Values estimated by a neural network for real and hypothetical materials (not calculations):

With ML-HSE06 + SOC, we obtain for the junction between InP and Ga0.0625In0.9375As grown on Al0.875Ga0.125Sb(001) (remark: this method failed a lab check) a valence band offset of the first layer with respect to the second layer of -0.24 eV.
With ML-HSE06 + SOC, we obtain for the junction between Ga0.0625In0.9375As and Al0.125In0.875P grown on GaSb(001) (remark: this method failed a lab check) a valence band offset of the first layer with respect to the second layer of 0.25 eV.
With ML-HSE06 + SOC, we obtain for In0.25Ga0.75As0.0625Sb0.9375/InAs0.125P0.875 on InP(001) (remark: this method failed a lab check) a valence band offset of the first layer with respect to the second layer of 1.25 eV.
Calculations on AlAs0.5625Sb0.4375/InAs0.3125P0.6875 on In0.625Ga0.375P(001) with ML-HSE06 + SOC (remark: this method failed a lab check) yield a valence band offset of the first layer with respect to the second layer of 0.22 eV.
Calculations on the junction between In0.5Ga0.5As0.4375P0.5625 and AlP0.5As0.5 grown on GaP(001) with ML-HSE06 + SOC (remark: this method failed a lab check) yield a valence band offset of the first layer with respect to the second layer of 0.74 eV.
Calculations on In0.1875Al0.8125N/Al0.75Ga0.25N on AlN(0001) with ML-HSE06 + SOC (remark: this method failed a lab check) yield a valence band offset of the first layer with respect to the second layer of 0.38 eV.
With ML-HSE06 + SOC, we obtain for Al0.8125Ga0.1875As/Ge on Si0.625Ge0.375(001) (remark: this method failed a lab check) a valence band offset of the first layer with respect to the second layer of -1.11 eV.
Calculations on the junction between In0.625Al0.25Ga0.125P and Ge0.40625Si0.59375 grown on Ge(001) with ML-HSE06 + SOC (remark: this method failed a lab check) yield a valence band offset of the first layer with respect to the second layer of -0.67 eV.
With ML-HSE06 + SOC, we obtain for the junction between Al0.9375In0.0625Sb and In0.75Al0.25As0.9375Sb0.0625 grown on GaSb(001) (remark: this method failed a lab check) a valence band offset of the first layer with respect to the second layer of 0.26 eV.
Calculations on the junction between Ga0.25Al0.75As and In0.5Ga0.5As0.25P0.75 grown on In0.9375Ga0.0625As(001) with ML-HSE06 + SOC (remark: this method failed a lab check) yield a valence band offset of the first layer with respect to the second layer of -0.06 eV.
Calculations on the junction between In0.5625Al0.4375As0.375P0.625 and Ga0.1875Al0.8125P grown on GaAs(001) with ML-HSE06 + SOC (remark: this method failed a lab check) yield a valence band offset of the first layer with respect to the second layer of 0.36 eV.
With ML-HSE06 + SOC, we obtain for the junction between In0.625Ga0.375As0.1875P0.8125 and ZnSe0.5625S0.4375 grown on InP(001) (remark: this method failed a lab check) a valence band offset of the first layer with respect to the second layer of 0.51 eV.
With ML-HSE06 + SOC, we obtain for In0.0625Al0.9375Sb/In0.125Al0.75Ga0.125As0.0625P0.0625Sb0.875 on Zn0.25Cd0.75Se(001) (remark: this method failed a lab check) a valence band offset of the first layer with respect to the second layer of 0.01 eV.
Calculations on the junction between Al0.375Ga0.625As0.4375P0.5625 and Ga0.5625In0.4375P grown on Al0.625Ga0.375As(001) with ML-HSE06 + SOC (remark: this method failed a lab check) yield a valence band offset of the first layer with respect to the second layer of 0.09 eV.
Calculations on the junction between Ga0.875In0.125As and Ga0.8125In0.1875As grown on GaAs(001) with ML-HSE06 + SOC (remark: this method failed a lab check) yield a valence band offset of the first layer with respect to the second layer of -0.02 eV.
Calculations on In0.625Ga0.375As/Al0.9375Ga0.0625As0.6875Sb0.3125 on GaSb(001) with ML-HSE06 + SOC (remark: this method failed a lab check) yield a valence band offset of the first layer with respect to the second layer of 0.09 eV.
Calculations on the junction between AlSb0.375As0.625 and Al0.5In0.5As grown on Zn0.5Cd0.5Se(001) with ML-HSE06 + SOC (remark: this method failed a lab check) yield a valence band offset of the first layer with respect to the second layer of 0.23 eV.
With ML-HSE06 + SOC, we obtain for In0.5625Ga0.4375As0.25P0.75/GaAs0.4375Sb0.5625 on In0.6875Al0.3125P(001) (remark: this method failed a lab check) a valence band offset of the first layer with respect to the second layer of -0.89 eV.
With ML-HSE06 + SOC, we obtain for the junction between In0.1875Al0.25Ga0.5625As0.375P0.625 and In0.125Al0.8125Ga0.0625P grown on AlAs(110) (remark: this method failed a lab check) a valence band offset of the first layer with respect to the second layer of 0.44 eV.
With ML-HSE06 + SOC, we obtain for the junction between ZnTe0.8125S0.1875 and Cd0.6875Mg0.3125Se0.1875Te0.8125 grown on InP(001) (remark: this method failed a lab check) a valence band offset of the first layer with respect to the second layer of -0.04 eV.
With ML-HSE06 + SOC, we obtain for the junction between GaSb0.125As0.875 and AlSb0.375As0.625 grown on AlAs0.4375P0.5625(001) (remark: this method failed a lab check) a valence band offset of the first layer with respect to the second layer of 0.09 eV.
With ML-HSE06 + SOC, we obtain for Hg0.6875Cd0.3125S/In0.6875Ga0.3125As0.5625P0.4375 on InP(001) (remark: this method failed a lab check) a valence band offset of the first layer with respect to the second layer of -0.53 eV.
Calculations on the junction between GaSb0.625As0.375 and Sn0.09375Zr0.90625 grown on Si0.25Ge0.75(001) with ML-HSE06 + SOC (remark: this method failed a lab check) yield a valence band offset of the first layer with respect to the second layer of 1.06 eV.
With ML-HSE06 + SOC, we obtain for Zn0.5Mg0.5Se/MgS on GaAs(001) (remark: this method failed a lab check) a valence band offset of the first layer with respect to the second layer of 1.30 eV.
Calculations on the junction between Ga0.625Al0.375Sb and Al0.8125Ga0.1875As0.75Sb0.25 grown on GaAs(001) with ML-HSE06 + SOC (remark: this method failed a lab check) yield a valence band offset of the first layer with respect to the second layer of 1.02 eV.
With ML-HSE06 + SOC, we obtain for the junction between Zn0.875Hg0.125Te and In0.8125Ga0.1875P0.75Sb0.25 grown on InP(001) (remark: this method failed a lab check) a valence band offset of the first layer with respect to the second layer of 0.15 eV.
With ML-HSE06 + SOC, we obtain for the junction between Ga0.8125In0.1875As and ZnTe0.5S0.5 grown on GaAs(001) (remark: this method failed a lab check) a valence band offset of the first layer with respect to the second layer of 0.45 eV.
With ML-HSE06 + SOC, we obtain for the junction between ZnSe0.9375S0.0625 and MgTe0.25S0.75 grown on GaAs(110) (remark: this method failed a lab check) a valence band offset of the first layer with respect to the second layer of 0.13 eV.
With ML-HSE06 + SOC, we obtain for Al0.125Ga0.875Sb/Al0.875Ga0.125Sb on GaSb(001) (remark: this method failed a lab check) a valence band offset of the first layer with respect to the second layer of 0.33 eV.
Calculations on the junction between Ga0.8125In0.1875As and In0.5Al0.1875Ga0.3125P grown on GaAs(001) with ML-HSE06 + SOC (remark: this method failed a lab check) yield a valence band offset of the first layer with respect to the second layer of 0.66 eV.
With ML-HSE06 + SOC, we obtain for the junction between AlP0.25As0.75 and Al0.25Ga0.75As0.875P0.125 grown on AlP0.8125Sb0.1875(001) (remark: this method failed a lab check) a valence band offset of the first layer with respect to the second layer of -0.52 eV.
Calculations on the junction between In0.9375Al0.0625As0.5625P0.4375 and Mg0.8125Zn0.1875Te grown on InP(001) with ML-HSE06 + SOC (remark: this method failed a lab check) yield a valence band offset of the first layer with respect to the second layer of 0.21 eV.